Note: every value here is a machine-learned estimate of the named method's result; none was calculated or measured. Some random noise has been added.

ML-HSE06 predicts the association energy (energy released on pairing, with all species neutral) for the Sn-on-Si substitution in the first coordination shell of Cr occupying one Ge site in SiGe, ordered as zinc blende (the real alloy is random) to be 0.5 eV.
Note on a single vanadium atom replacing Ge with the F_i defect as its nearest neighbour in SiGe, ordered as zinc blende (the real alloy is random): neutral complex binding energy with ML-HSE06 is 1.88 eV.
ML-HSE06 puts the defect-pair binding energy for Ga on the Ge sublattice paired with one Zr atom in place of a host Ge atom at nearest-neighbour distance in Ge (remark: all defects neutral) at -0.03 eV.
According to ML-HSE06, the stepwise interstitial binding energy for one C atom in an interstitial position held at a vacant site bordered by two Sn in substitutional positions in germanium (remark: all defects neutral) equals 4.1 eV.
